To the reader: each result here is what a machine-learned model estimates the named functional would give, not a calculation or measurement. Some random noise has been added.

Modelling Pt on Si's site next to S on Si's site in zinc-blende SiGe (F-43m, an ordered alloy) with surrogate DFT-HSE06, one finds that the E_bind for neutral pair from neutral constituents (energy cost of separating the pair) is about 1.6 eV.
The segregation energy per dopant atom that surrogate DFT-r2SCAN assigns to boron at an interstitial site at the interface of Hf5Ge3 on Si(110) (remark: an idealized interface) is about -3.96 eV.
The surrogate DFT-r2SCAN number for the work of separation after relaxation of Ag(001) bonded to Si-terminated V3Si(111) with carbon at an areal density of 3.5 nm^-2 in between (remark: not checked against measurements) is 1.6 J/m2.
The entry for Ti at the B position next to Bi at the As position in cubic BAs (F-43m) records the surrogate DFT-HSE06 E_bind (positive = bound) for neutral pair from neutral constituents as 1.1 eV.
At the surrogate DFT-r2SCAN level, the segregation energy (best interface site versus semiconductor bulk, negative values favour pile-up) for a single gallium atom replacing Si located at the Si(001)/NiGe boundary (remark: an idealized interface) is about -1.4 eV.
[surrogate DFT-HSE06] The association energy (neutral pair from neutral constituents, energy released on pairing) for the V_Si–Re_Si pair in Si2N2O (Cmc21, no. 36) is 5.22 eV.
For the Pt3Sn(111)/V-terminated VB2(0001) interface after the addition of nitrogen at 0.19 monolayer coverage (remark: not checked against measurements), surrogate DFT-r2SCAN gives the relaxed separation work (lower of the values for leaving the impurity on the film or on the substrate) as 2.77 J/m2.
If you need the segregation energy per atom (most stable interface position minus a position inside the semiconductor) for an extra hydrogen atom between lattice sites at the interface that SiGe(110) forms with AuGa (remark: an idealized interface), surrogate DFT-r2SCAN gives about -1.3 eV.
Q: What is the surrogate DFT-r2SCAN relaxed separation work for β-gallia-structured Al2O3(100) covered first with 0.60 ML of carbon and then with Ni(111) (remark: not checked against measurements)? A: 0.1 J/m2.
The surrogate DFT-HSE06 number for the E_bind for neutral pair from neutral constituents (positive = bound) of the N-C pair (N_Sb–C_Sb) in gallium antimonide (GaSb) is 0.0 eV.
System: the vacancy-P pair (V_As–P_As) in zinc-blende gallium(III) arsenide; functional: surrogate DFT-HSE06; binding energy (positive if they attract) (between neutral defects): 0.6 eV.
The short answer is that the surrogate r²SCAN+rVV10 separation energy per unit area (after relaxation, impurity kept on the side that minimizes the energy) for RuO2(100) coated with CuPd(110), with a sheet density of 1.1e15 chromium atoms per cm² at the boundary (remark: this method has passed no lab check, and failed one on pairs that react) is about 2.67 J/m2.
The surrogate DFT-r2SCAN number for the relaxed work of separation of a layer of Ir(111) on a substrate of CaSnO3(001) with magnesium at an areal density of 11.2 nm^-2 sandwiched between them (remark: not checked against measurements) is 2.49 J/m2.
This section concerns the sulfur interstitial trapped by the PV complex in elemental silicon, whose interstitial detachment energy (cost of moving the added interstitial far from the cluster, all species neutral) in surrogate DFT-HSE06 is 5.0 eV.
